Estimates, from a fitted model

Columns: ML-estimated elastic constant C44 [GPa]; ML-estimated elastic modulus E [GPa]
Fe$_{0.81}$Mn$_{0.19}$ (Fm-3m) = 135 208
Au$_{9}$FeMg$_{3}$Te$_{5}$ = 20.0 51
Pd$_{0.9}$Se$_{0.1}$ = 68 124
As$_{0.95}$P$_{0.05}$ = 18.7 59
LiBrO3 = 18.0 48.0
TmNO4 = 33.5 90
Fe$_{0.69}$Ni$_{0.31}$ = 103 146
Li0.04GaAg0.96Se2 = 20.9 47.4
V$_{3}$Si$_{0.96}$Ge$_{0.04}$ = 83 206
Ag$_{0.9}$Au$_{0.1}$ = 48.5 92
IrPt$_{7}$ = 91 191
MoNbMn = 77 240
Al0.99Si0.01 = 30.3 78
Rh0.53Ta0.47 = 105 238
ScPSe$_{4}$ = 11.5 38.0
Ni3.04Al0.352Ti0.528Ta0.08 = 107 245
Tb$_{2}$Mn$_{2}$Se$_{7}$ = 24.4 64
Ga0.4Al0.6Ni3 = 116 203
Mo$_{0.9}$Cl$_{0.1}$ = 88 250
Ce$_{7}$N$_{12}$ = 58 180
AlCr(SbO$_{3}$)$_{2}$ = 41.4 124
Fe$_{0.22}$Ni$_{0.78}$ = 127 223
VSeF = 22.7 73
Ca$_{3}$ZnNb$_{2}$O$_{9}$ = 67 173